- amorphous Si95La5 oxynitride with 50% N: ML-r²SCAN+rVV10 (remark: a learned potential made the glass) modulus of elasticity in tension 154 GPa
- LaPt3Al2 (Cmcm), neutral Al vacancy, Al-rich limit: ML-r²SCAN formation enthalpy 2.5 eV
- LaPd3 on a β-Ga2O3(010) substrate: ML-r²SCAN interfacial energy 0.0 J m-2
- RbYTe2 (Pcc2): ML-r²SCAN and r²SCAN+rVV10 static dielectric constant ε0 11
- (11-20)-oriented In3SeBr7 surface (P3m1), from the bulk band edges: ML-HSE ionisation energy 7.7 eV
- BaCa2Cu2Ge2 (R-3m): ML-r²SCAN plasma frequency 1.9 eV
- Cs2ReBr5F (I4mm): ML-GW (G₀W₀@HSE06) predicted energy band gap 4.2 eV
- Tm3Cu4Si4 (Immm), (121) surface: an ML model of the study of adsorption in HSE06+D4 (starting from r²SCAN's structures) OH adsorption energy (HSE06+D4) -1.7 eV
- Yb4PtAu3 (C2), (001) surface: ML-r²SCAN E_vac − EF 3.2 eV
- GdInTeO6 (P-31c): ML-r²SCAN E_f -2.1 eV/atom
- CaGa2Te4 (I422): ML-HSE06 with spin-orbit coupling where it matters, averaged at 300 K, over all directions HSE06 mean hole effective mass mh* 0.5 m0
- MgSc3SnN5 (P21): ML-r²SCAN bulk modulus B 181 GPa
- VNi3Au3F19 (P-421m): ML-r²SCAN+U (remark: without LO-TO splitting) highest-frequency Γ mode without LO–TO splitting 664 cm⁻¹
- (10-14)-oriented Y3SnSe2 surface (P-3m1): ML-RPBE DFT-RPBE adsorption energy E_ads of C 3.3 eV
- Mo3Rh–SiO2 interface: ML-r²SCAN (remark: a learned potential made the glass; this method failed a lab check) effective work function (EWF) 4.2 eV
- (10-11)-oriented Tm2La2Co15 surface (R-3m): ML-RPBE DFT-RPBE adsorption energy E_ads of C 1.5 eV
- Ga on InP(001): ML-r²SCAN interfacial energy 0.4 J m-2
- amorphous Ta39Si31Hf30 oxide: ML-r²SCAN (remark: a learned potential made the glass) static relative permittivity εr 12
- In0.125Al0.875N/In0.125Al0.3125Ga0.5625N grown on GaN(10−10): ML-HSE06+SOC (remark: this method failed a lab check) band offset VBM(In0.125Al0.875N) − VBM(In0.125Al0.3125Ga0.5625N) -0.4 eV
- Im-3m Nb(100) on P21/c Pb2O3(10-1): ML-r²SCAN+rVV10 with HSE06 band edges (remark: this method failed a lab check) n-type Schottky barrier height 0.2 eV
- non-crystalline Ta20.4Sc6.4Al5.1O68.2: ML-r²SCAN+rVV10 (remark: a learned potential made the glass) density 6.7 g/cm³
- Rh (Fm-3m), dilute As solute: ML-r²SCAN dissolution energy from the elemental solute -0.2 eV
- Ba8Al3InBi4O24 (P-1): ML-r²SCAN CBM effective mass 0.3 m0
- Ba(NH3)2Br2 (R-3m): ML-r²SCAN+rVV10 E_f -1.0 eV/atom
- Pm-3m LiTl(100) on P63/mmc MoSe2(0001): ML-r²SCAN+rVV10 with HSE06 band edges (remark: this method failed a lab check) n-type Schottky barrier height 0.4 eV
- In0.1875Ga0.8125As0.625Sb0.375/GaAs0.5Sb0.5 on Zn0.625Cd0.375Se(001): ML-HSE06+SOC (remark: this method failed a lab check) band offset VBM(In0.1875Ga0.8125As0.625Sb0.375) − VBM(GaAs0.5Sb0.5) 0.0 eV
- amorphous C65B35 at 2.377 g/cm³: ML-r²SCAN+rVV10 (remark: a learned potential made the glass) ΔE_form 0.5 eV/atom
- a-MoNiHf (atomic ratio Mo:Ni:Hf = 62:24:14): ML-r²SCAN (remark: a learned potential made the glass) ΔE_form 0.1 eV/atom
- Cd2TeSe (I-42d), Te-on-Cd antisite: ML-r²SCAN+rVV10 with HSE06 band edges (remark: further charges may be stable) trap level Et − Ev (-/0) 1.4 eV
- a-FeAuB (atomic ratio Fe:Au:B = 61:32:7): ML-r²SCAN (remark: a learned potential made the glass; the modulus is about 15% above a fully relaxed glass's) modulus of elasticity in tension 98 GPa
- Zn2Sn7O16 (R-3): ML-r²SCAN shear modulus G 68 GPa
- Zn2HgCdS4 (I-42m): ML-r²SCAN r2SCAN high-frequency relative permittivity 6.2